Surrogate-model predictions

| Compound | Functional | Remark | Work of separation [J m-2] |
|---|---|---|---|
| bismuth(0001)/magnesium carbonate (101̄4) (calcite structure) stack | ML-predicted r²SCAN+rVV10 | this method failed a lab check: a work of adhesion's change between two substrates | 0.3 |